ML estimates for known or invented materials (not first-principles results).

ML-r2SCAN meta-GGA run on B2CN (Pmma, orthorhombic) finished: electrical resistivity at 300 K = 7.8 μΩ cm
ML-PBEsol + SOC run on PtCu (R-3m, rhombohedral) finished: electrical resistivity at 300 K = 4.06 μΩ cm
ML-r2SCAN meta-GGA run on DyRhAl (P-62m, hexagonal) finished: electrical resistivity at 300 K = 55 μΩ cm
ML-r2SCAN meta-GGA run on Y3GaN (Cmcm) finished: electrical resistivity at 300 K = 62 μΩ cm
ML-r2SCAN meta-GGA run on Y6Ho4Hf2BSe13 (C2, monoclinic) finished: electrical resistivity at 300 K = 63 μΩ cm
ML-r2SCAN meta-GGA run on Sc2WMn3 (R-3m, rhombohedral) finished: electrical resistivity at 300 K = 41.7 μΩ cm
ML-r2SCAN meta-GGA run on V3S4 (R-3, rhombohedral) finished: electrical resistivity at 300 K = 190 μΩ cm
ML-r2SCAN meta-GGA run on Ca2La3Mg10 (P-31m) finished: electrical resistivity at 300 K = 71 μΩ cm
ML-DFT (PBEsol) run on MnCu2 (I4/mcm, tetragonal) finished: electrical resistivity at 300 K = 8.1 μΩ cm
ML-r2SCAN meta-GGA run on HfGa3B3N7 (C2221) finished: electrical resistivity at 300 K = 35.9 μΩ cm
ML-r2SCAN meta-GGA run on Ac8La4Ge3Te9 (Pm, monoclinic) finished: electrical resistivity at 300 K = 55 μΩ cm
ML-DFT (PBEsol) run on GdCo2P2 (I4/mmm, tetragonal) finished: electrical resistivity at 300 K = 20.3 μΩ cm
ML-r2SCAN meta-GGA run on BaNb4O6 (P4/mmm, tetragonal) finished: electrical resistivity at 300 K = 26.3 μΩ cm
ML-r2SCAN meta-GGA run on Ni3CuSn4 (P4mm, tetragonal) finished: electrical resistivity at 300 K = 10.2 μΩ cm
ML-r2SCAN meta-GGA run on Ta2Te (P4/nmm, tetragonal) finished: electrical resistivity at 300 K = 203 μΩ cm
ML-DFT (PBEsol) run on Nb2Ca12Hf3 (R-3m, rhombohedral) finished: electrical resistivity at 300 K = 79 μΩ cm
ML-PBEsol + SOC run on TlReCl6 (R-3, rhombohedral) finished: electrical resistivity at 300 K = 140 μΩ cm
ML-r2SCAN meta-GGA run on Zr5Sc5Ge2 (I-4m2) finished: electrical resistivity at 300 K = 182 μΩ cm
ML-PBEsol + SOC run on HfGeAg (Pmm2, orthorhombic) finished: electrical resistivity at 300 K = 35.6 μΩ cm
ML-r2SCAN meta-GGA run on Li4InGa3Ge2Pb6 (P4/mmm, tetragonal) finished: electrical resistivity at 300 K = 35.0 μΩ cm
ML-r2SCAN meta-GGA run on Y3Pt2Sn4 (C2/m) finished: electrical resistivity at 300 K = 57 μΩ cm
ML-r2SCAN meta-GGA run on SmCu4Au4 (I4/mmm) finished: electrical resistivity at 300 K = 13.3 μΩ cm
ML-r2SCAN meta-GGA run on LaIr2Si2N (I4/mmm, tetragonal) finished: electrical resistivity at 300 K = 23.5 μΩ cm
ML-r2SCAN meta-GGA run on LaNi4Zn (Cmmm, orthorhombic) finished: electrical resistivity at 300 K = 18.6 μΩ cm